Surrogate-model predictions

estimated r²SCAN+rVV10 gives I4/mcm Mo2B(101) on Cmc21 BaZnF4(110) (remark: this method failed a lab check: work of separation) a work per unit area to separate the interface into two free surfaces of 1.6 J/m2.
estimated r²SCAN+rVV10 predicts that P4/nmm ZrSiS(001) on P4/mmm CuAu(110) has a work per unit area to separate the interface into two free surfaces of 1.01 J/m2.
estimated r²SCAN+rVV10 gives the cubic YZn(100)/tetragonal SnO2(100) interface (remark: this method failed a lab check: work of separation) a work per unit area to separate the interface into two free surfaces of 4.81 J/m2.
estimated r²SCAN+rVV10 predicts that P6422 TaSi2(10-10) on C2/c SrGa4O7(001) (remark: this method failed a lab check: work of separation) has a work per unit area to separate the interface into two free surfaces of 2.49 J/m2.
estimated r²SCAN+rVV10 predicts that the α-Al(111)/tetragonal MgSiAs2(001) interface (remark: this method failed a lab check: work of separation) has a work per unit area to separate the interface into two free surfaces of 1.18 J/m2.
estimated r²SCAN+rVV10 gives the tetragonal TiAlN2(001) [rock salt (100)]/orthorhombic AlO2H(100) interface (remark: this method failed a lab check: work of separation) a work per unit area to separate the interface into two free surfaces of 1.21 J/m2.
estimated r²SCAN+rVV10 predicts that the hexagonal V2AlC(0001)/cubic ScPd3(111) interface has a work per unit area to separate the interface into two free surfaces of 4.7 J/m2.
estimated r²SCAN+rVV10 gives the face-centered cubic Ag(110)/orthorhombic GeF2(011) interface (remark: this method failed a lab check: work of separation) a work per unit area to separate the interface into two free surfaces of 0.49 J/m2.
estimated r²SCAN+rVV10 predicts that the hexagonal Sr(0001)/orthorhombic Y3TaO7(110) interface (remark: this method failed a lab check: work of separation) has a work per unit area to separate the interface into two free surfaces of 1.05 J/m2.
estimated r²SCAN+rVV10 predicts that the hexagonal Tc(0001)/cubic ZrB12(111) interface has a work per unit area to separate the interface into two free surfaces of 6.14 J/m2.
estimated r²SCAN+rVV10 gives the trigonal La2O2Se(01-11)/tetragonal Ba2ZrO4(001) interface a work per unit area to separate the interface into two free surfaces of 0.87 J/m2.
estimated r²SCAN+rVV10 predicts that Cu3Au(111)/LaOCl(001) (remark: this method failed a lab check: a work of adhesion's change between two substrates) has a reversible work per unit area to separate the interface into two free surfaces of 0.48 J/m2.
estimated r²SCAN+rVV10 gives the rhombohedral Bi(01-15)/orthorhombic ScAlO3(110) interface (remark: this method failed a lab check: work of separation) a work per unit area to separate the interface into two free surfaces of 0.48 J/m2.
estimated r²SCAN+rVV10 gives the cubic TbHg(100)/cubic Sc3InN(110) interface a work per unit area to separate the interface into two free surfaces of 2.45 J/m2.
estimated r²SCAN+rVV10 gives the perovskite Ti3AlN(100)/cubic Ba3SnO(100) interface a work per unit area to separate the interface into two free surfaces of 1.45 J/m2.
estimated r²SCAN+rVV10 predicts that the cubic Ba3SnO(110)/hexagonal WC(11-20) interface has a work per unit area to separate the interface into two free surfaces of 1.3 J/m2.
estimated r²SCAN+rVV10 gives the monoclinic NbAs2(001)/cubic La(111) interface a work per unit area to separate the interface into two free surfaces of 3.68 J/m2.
estimated r²SCAN+rVV10 gives the TaN(10-11) [P-6m2]/hexagonal Hf3Al3C5(0001) interface a work per unit area to separate the interface into two free surfaces of 3.3 J/m2.
estimated r²SCAN+rVV10 gives F-43m CuBr(110) on R-3m Bi2Te3(0001) a work per unit area to separate the interface into two free surfaces of 0.23 J/m2.
estimated r²SCAN+rVV10 gives the fcc Rh(100)/Ruddlesden-Popper Ba2ZrS4(101) interface (remark: this method failed a lab check: work of separation) a work per unit area to separate the interface into two free surfaces of 1.9 J/m2.
estimated r²SCAN+rVV10 predicts that the hexagonal WC(11-20)/orthorhombic RuB2(100) interface has a work per unit area to separate the interface into two free surfaces of 4.07 J/m2.
estimated r²SCAN+rVV10 gives R-3m YOF(0001) on Fm-3m BaS(100) a work per unit area to separate the interface into two free surfaces of 0.33 J/m2.
estimated r²SCAN+rVV10 predicts that the fcc Cu(111)/cubic LaSn3(111) interface has a work per unit area to separate the interface into two free surfaces of 2.23 J/m2.
estimated r²SCAN+rVV10 gives the CsCl-type PrHg(110)/hexagonal Ta4AlC3(0001) interface a work per unit area to separate the interface into two free surfaces of 2.78 J/m2.
estimated r²SCAN+rVV10 predicts that R-3m PdCoO2(01-12) on Fm-3m CsF(100) (remark: this method failed a lab check: work of separation) has a work per unit area to separate the interface into two free surfaces of 0.53 J/m2.
estimated r²SCAN+rVV10 predicts that the β′-NbRu(101)/hexagonal Pm(0001) interface has a work per unit area to separate the interface into two free surfaces of 3.33 J/m2.
estimated r²SCAN+rVV10 predicts that Fm-3m CaSe(100) on P-3m1 TiS2(0001) has a work per unit area to separate the interface into two free surfaces of 0.41 J/m2.
estimated r²SCAN+rVV10 predicts that the face-centered cubic Ag(111)/L12 Ni3Si(110) interface has a work per unit area to separate the interface into two free surfaces of 2.77 J/m2.
estimated r²SCAN+rVV10 predicts that Pm-3m YbHg(111) on P63/mmc Ti(10-11) has a work per unit area to separate the interface into two free surfaces of 2.53 J/m2.
estimated r²SCAN+rVV10 gives the hexagonal Zr5Ge3(10-10)/tetragonal Cr5B3(101) interface a work per unit area to separate the interface into two free surfaces of 4.36 J/m2.
estimated r²SCAN+rVV10 predicts that Fm-3m Co2MnGa(110) on P4/mbm V3B2(100) has a work per unit area to separate the interface into two free surfaces of 4.91 J/m2.
estimated r²SCAN+rVV10 gives the cubic AgCl(100)/rhombohedral RbLaO2(10-14) interface a work per unit area to separate the interface into two free surfaces of 0.86 J/m2.